Approximate values from a learned model (not simulated directly):

- Mn2Al7Ga2Ag in P-3m1: ML-r2SCAN CIE L* 83.4
- Tl2PtCl6(111) on cubic HfO2(111): ML-r²SCAN+rVV10 with HSE06 band edges CBM of Tl2PtCl6 relative to HfO2 -2.85 eV
- La3P2Se in P4_2mc: ML-r²SCAN+rVV10 interband imaginary permittivity ε″ at 2 eV 3.00
- Ca2LuNbO6 in C2/m: ML-r2SCAN ΔE(VB1–VB2) 0.087 eV
- Ta5Cr4Rh in P4/mmm: ML-r2SCAN unscreened Drude plasma energy 4.04 eV
- Ca2Ga3 in Fdd2: ML-r2SCAN reflectivity at 650 nm 64.3 %
- VFe4Zn in F-43m: ML-r2SCAN unscreened Drude plasma energy 3.63 eV
- TiIr7 in Fm-3m: ML-r2SCAN E_coh 7.24 eV/atom